Machine-learning estimates, not calculations

Formula & Theory & Remark & Work of separation [J/m²] \\
\hline
P63/mmc NiSb(10-10) on F-43m BeSe(100) & surrogate r²SCAN+rVV10 & this method failed a lab check: work of separation & 0.7 \\
rhombohedral CdCl2(0001) on a rhombohedral RbDyS2(10-14) substrate & surrogate r²SCAN+rVV10 & - & 0.3 \\
orthorhombic TiSi(001) on a tetragonal Sr3SiO5(101) substrate & surrogate r²SCAN+rVV10 & this method failed a lab check: work of separation & 1.7 \\
C2/m TaTe2(20-1) on I4/mmm NbPd3(101) & surrogate r²SCAN+rVV10 & - & 2.1 \\
bct In(110) on an orthorhombic V3B4(110) substrate & surrogate r²SCAN+rVV10 & - & 2.2 \\
hexagonal NbAu2(10-10) on a hexagonal YSF(0001) substrate & surrogate r²SCAN+rVV10 & this method failed a lab check: work of separation & 1.4 \\
hexagonal Ti(0001) on an orthorhombic AuSn4(001) substrate & surrogate r²SCAN+rVV10 & - & 3 \\
P6/mmm CoSn(0001) on Fd-3m ZrMo2(111) & surrogate r²SCAN+rVV10 & - & 5 \\
P3121 IrGe4(0001) on P6422 TaSi2(0001) & surrogate r²SCAN+rVV10 & - & 3 \\
hexagonal AuSn(10-11) on a tetragonal TaAs(001) substrate & surrogate r²SCAN+rVV10 & - & 2.9 \\
orthorhombic SiS2(110) on a TiO2(112) [I41/amd] substrate & surrogate r²SCAN+rVV10 & - & 0.2 \\
trigonal Zr5Te6(10-10) on a rhombohedral CuInO2(01-12) substrate & surrogate r²SCAN+rVV10 & this method failed a lab check: work of separation & 0.9 \\
ζ-Fe2N-type V2C(110) on a cubic HfRu(110) substrate & surrogate r²SCAN+rVV10 & - & 4.2 \\
3C-Ag(110) on a CrB-type TaB(010) substrate & surrogate r²SCAN+rVV10 & - & 3 \\
LiTaO3(11−20)/Pd(111) interface & surrogate r²SCAN+rVV10 & this method failed a lab check: a work of adhesion's change between two substrates & 1.2 \\
hexagonal Cd(10-11) on a cubic Co2MnSi(110) substrate & surrogate r²SCAN+rVV10 & - & 2.2 \\
Im-3m W(100) on Fm-3m YPo(100) & surrogate r²SCAN+rVV10 & - & 2.6 \\
W5Si3-type V5Si3(110) on a cubic Mg2Si(110) substrate & surrogate r²SCAN+rVV10 & this method failed a lab check: work of separation & 2.4 \\
monoclinic HgCdO2(11-1) on a tetragonal SrS2(100) substrate & surrogate r²SCAN+rVV10 & - & 1 \\
tetragonal Ta4N5(100) on an orthorhombic PdSi(111) substrate & surrogate r²SCAN+rVV10 & - & 2.3 \\
M-GdNbO4(22-1) on a cubic Si(111) substrate & surrogate r²SCAN+rVV10 & - & 1.8 \\
SiC(100) [F-43m] on a cubic NaF(100) substrate & surrogate r²SCAN+rVV10 & - & 1 \\
C49 HfGe2(021) on a rhombohedral KNdS2(0001) substrate & surrogate r²SCAN+rVV10 & this method failed a lab check: work of separation & 0.4 \\
cubic TmAu(100) on a trigonal SrZn2P2(0001) substrate & surrogate r²SCAN+rVV10 & this method failed a lab check: work of separation & 2.1 \\
tetragonal Nb4N5(001) on a monoclinic Ag2SiS3(001) substrate & surrogate r²SCAN+rVV10 & this method failed a lab check: work of separation & 0.9 \\
tetragonal WSi2(001) on an orthorhombic Zr2Se(010) substrate & surrogate r²SCAN+rVV10 & - & 3.2 \\
tetragonal TaMoN(001) on an orthorhombic BaAg2(112) substrate & surrogate r²SCAN+rVV10 & - & 1.2 \\
trigonal SnS2(0001) on a rhombohedral BaGeF6(11-20) substrate & surrogate r²SCAN+rVV10 & - & 0.2 \\
LaGaO3(100)/Mo(110) interface & surrogate r²SCAN+rVV10 & this method failed a lab check: a work of adhesion's change between two substrates & 2.5 \\
NaCl-type ThP(100) on a cubic IrP3(100) substrate & surrogate r²SCAN+rVV10 & this method failed a lab check: work of separation & 2.1 \\
tetragonal Ir3Si(001) on a cubic ZnTe(110) substrate & surrogate r²SCAN+rVV10 & this method failed a lab check: work of separation & 1.9 \\
Cmcm YSi(001) on P4/mmm MnPt(110) & surrogate r²SCAN+rVV10 & - & 2.8 \\